Surrogate-model predictions

| compound | functional | remark | separation work [J/m²] |
|---|---|---|---|
| Fe3Al(110) (Fm-3m)/AlInP2(100) (P-4m2) [zincblende (110)] stack | estimated r2SCAN+rVV10 | this method failed a lab check: work of separation | 2.27 |
| P63/mmc Nb2AlC(0001) on P63/mmc ScTe(10-10) | estimated r2SCAN+rVV10 | - | 1.65 |